Estimates for ideal, clean interfaces

formula & functional & remark & work of separation W$_{sep}$ [J/m2] \\
\hline
Fd-3m ZnGa2O4(100) on R-3m KErS2(10-14) & estimated r2SCAN+rVV10 & - & 1.14 \\
In(101) coating on MnP-structured IrSi(011) & estimated r2SCAN+rVV10 & this method has passed no lab check, and failed one on pairs that react & 1.87 \\